Rough figures, taken from calculations and perturbed at random

Compound  Symmetry  System  Theory  Remark  Result
orthorhombic YF3  -  interstitial Cr carrying total charge 0, unpaired electrons: 4  approximate r2SCAN  -  migration enthalpy (along [0 1 0]) 0.28 eV
Cu2O  Pn-3m  N_O substitutional defect with one Zn atom in place of a host Cu atom as its nearest neighbour  approximate HSE06  -  binding energy for E_F pinned at mid-gap 0.79 eV
zinc-blende GaAs  -  S on the As sublattice and the Cu-on-Ga substitution side by side  approximate HSE06  -  energy lowering upon pairing, Cu_Ga(-2) + S_As(+1) → Cu_Ga–S_As(-1) 1.19 eV
silicon  -  Ga replacing a Si atom next to a Ga_Si substitution  approximate HSE06  -  ε(0/-1) above the valence band maximum 0.28 eV
InGaZnO4  P2/m  Sn on the Ga site next to a Zn vacancy, an ordered alloy  approximate HSE06  the host may rearrange around v_Zn(0)  binding energy in the neutral charge state 2.78 eV
cubic BN  -  interstitial hydrogen beside a missing nitrogen atom  approximate HSE06  v_N–H_i can rearrange into a lower defect; v_N can rearrange into a lower defect  neutral complex dissociation energy 5.37 eV
wurtzite AlN  -  N interstitial beside a H atom at an interstitial site  approximate HSE06  H_i–N_i(-4) may not be converged  depth of the -2/-4 level below the CBM -0.03 eV
monoclinic ZrO2  -  substitutional Cl on the O site and the V_O defect on neighbouring sites  approximate HSE06  -  binding energy of the neutral pair 1.03 eV
α-quartz SiO2  P3221  Zr at a site normally held by Si paired with interstitial K at nearest-neighbour distance  approximate HSE06  -  pair binding energy at total charge +1 0.67 eV
4H-SiC  -  Mg on Si's site next to P on C's site  approximate HSE06  -  binding energy when E_F lies at the conduction band's bottom 0.66 eV
HfZrO4  Pc  N_O-Si_Hf complex, an ordered alloy  approximate HSE06  N_O–Si_Hf(+7) may not be converged; N_O–Si_Hf(+5) has rearranged away from the named sites; N_O–Si_Hf(+5) may not be converged  E(+7/+5) − E_VBM 0.62 eV
cubic Y2O3  -  missing O atom  approximate HSE06  at or just beyond a band edge in HSE06  location of ε(-1/-2) above the valence band edge 6.16 eV
CuAu-type InGaAs2  -  Sn at a site normally held by In adjacent to Si substituting for Ga, an ordered alloy  approximate HSE06  -  binding energy for E_F pinned at the valence band's top -0.4 eV
tetragonal rutile SnO2  -  In_Sn-In_Sn complex  approximate HSE06  -  +1/0 level relative to the VBM 0.45 eV
tetragonal SrTiO3  -  substitutional Sc on the Ti site and Sc occupying one Ti site on neighbouring sites  approximate HSE06  sensitive to the host's soft mode; the perfect host can distort, which the reference lacks  (0/-2) level measured from the valence band maximum 0.7 eV
hcp Ti  -  Al_Ti-V_Ti pair  approximate r2SCAN  -  migration barrier (within the (0 0 1) plane) 0.27 eV
bulk 2H-WSe2  -  complex of Cl in place of one Se atom and N substituting for Se  approximate HSE06  -  binding energy (Fermi level at the conduction band's bottom) 0.32 eV
zinc-blende SiGe  F-43m  single B atom replacing Ge directly beside the Si vacancy, an ordered alloy  approximate HSE06  -  transition level above valence band (+1/0) 0.5 eV
wurtzite ZnO  -  first-neighbour pair formed by an empty O lattice site and S at a site normally held by O  approximate HSE06  -  binding energy (attraction positive) for S_O(0) + v_O(0) → S_O–v_O(0) 0.09 eV
diamond  -  complex of Ge at a site normally held by C and O occupying one C site at nearest-neighbour separation  approximate HSE06  -  binding energy (positive if they attract) (between neutral defects) 1.93 eV
sphalerite (ZnS)  -  Ag at a site normally held by Zn and the Zn monovacancy on neighbouring sites  approximate HSE06  Ag_Zn–v_Zn can rearrange into a lower defect  transition level above valence band (-2/-3) 1.75 eV
zinc-blende InP  F-43m  nearest-neighbour configuration of Se on the P sublattice and substitutional Si on the In site  approximate HSE06  -  neutral binding energy -0.86 eV
β-Si3N4  -  nearest-neighbor pair of hafnium at a silicon site and hafnium in place of one silicon atom  approximate HSE06  some electrons of Hf_Si–Hf_Si(-3) may be the host's own  location of ε(-2/-3) above the valence band edge 5.61 eV
cubic Sc2O3  -  N on the O sublattice adjacent to an empty Sc lattice site  approximate HSE06  -  binding energy of the complex formed via N_O(-1) + v_Sc(-3) → N_O–v_Sc(-4) -1.93 eV
θ-Al2O3  C2/m  F_O-Ga_Al complex  approximate HSE06  -  binding energy (positive if they attract) (between neutral defects) 0.56 eV
bixbyite In2O3  -  C-on-O substitution immediately neighbouring N on the O sublattice  approximate HSE06  C_O–N_O(+5) may not be converged  ε(+5/+3) referenced to the valence band edge 1.57 eV
Co  -  Ga_Co–V_Co pair, hcp  approximate r2SCAN  -  migration barrier (in all three dimensions) 0.69 eV
fluorite CaF2  -  vacancy of Ca next to a vacancy of F  approximate HSE06  the host may rearrange around v_Ca–v_F(+2); a lower state of v_Ca–v_F(+2) may be missing; the host may rearrange around v_Ca–v_F(+1)  thermodynamic +2/+1 level above the valence band 0.15 eV
2H-MoS2  -  N on the S site beside Cl substituting for S  approximate HSE06  -  charge-neutral pair binding energy 1.28 eV
hexagonal La2O3  -  complex of one N atom in place of a host O atom and a single N atom replacing O at nearest-neighbour separation  approximate HSE06  N_O–N_O(+4) may not be converged; the host may rearrange around N_O(+2); a level of N_O–N_O may be missing  charge-conserving binding energy for N_O(+2) + N_O(+2) → N_O–N_O(+4) 3.49 eV
baddeleyite-type HfO2  -  N substituting for O paired with Sc on the Hf site  approximate HSE06  -  binding energy, neutral complex from neutral partners 1.92 eV
quartz-type GeO2  -  nearest-neighbor pair of substitutional Hf on the Ge sublattice and F on the O site  approximate HSE06  F_O–Hf_Ge(-1) has rearranged away from the named sites  transition level above valence band (+1/-1) 4.04 eV